Compound	Method	Remark	Predicted band gap including tail states [eV]
a-AlTaGeMgOx (Al:Ta:Ge:Mg = 46:37:12:5)	ML-HSE06	a learned potential made the glass	4.93